Estimates, from a fitted model

For each compound: ML-estimated highest Raman-active frequency [cm⁻¹]; ML-estimated energy of formation [eV/atom]
Ge4P3: 340 -0.09
Cu2F8K2Pd: 570 -2.20
BaSr(TeO4)2: 790 -2.04
AuHo4LiO8 [Cmmm]: 700 -3.08
Ba5MnO11Sb2: 700 -2.63
Ag4Sc3: 230 -0.27
Ti1.87V0.13O3: 700 -3.13
Ca3CsO11V3: 940 -2.88
KNd2S6Sb [Cc]: 360 -1.53
Bi2P2S7Sr: 520 -0.71
Pr0.75Eu0.25MnO3 [Pnma]: 630 -2.93
Bi6O17Te4: 740 -1.23
H2O15Pb2Tm3V3: 1500 -2.57
PdN6: 2200 0.71
F4FeSr2 [Pnma]: 440 -3.44
CaIr0.92Rh0.08O3: 670 -1.94